# Values estimated by a neural network for known or invented materials

Fr2TlRuCl6 (P-1) was studied in ML-r²SCAN+U+rVV10, where its splitting between the lowest CB and the next like-spin CB equals 1.01 eV.
Within ML-r²SCAN+U, Mn4Sb2O9 (P-3c1) is found to have a splitting between the lowest CB and the next like-spin CB of 1.53 eV.
Within ML-r²SCAN+U, CsRbMn2Mo2W2O16 (P-1) is found to have a splitting between the lowest CB and the next like-spin CB of 0.44 eV.
BaRe3(AlO3)4 (C2) was studied in ML-r²SCAN+U, where its splitting between the lowest CB and the next like-spin CB equals 0.10 eV.
Within ML-r²SCAN+rVV10, CrBiS3 (Pnma) is found to have a splitting between the lowest CB and the next like-spin CB of 0.00 eV.
CaZrMo(PO4)3 (R3c) was studied in ML-r²SCAN+U, where its splitting between the lowest CB and the next like-spin CB equals 0.01 eV.
Within ML-r²SCAN+U+rVV10, Mn2Ni2MoI8Br3 (I-4m2) is found to have a splitting between the lowest CB and the next like-spin CB of 0.07 eV.
Within ML-r²SCAN+U, KMn3CrO8 (R3m) is found to have a splitting between the lowest CB and the next like-spin CB of 0.08 eV.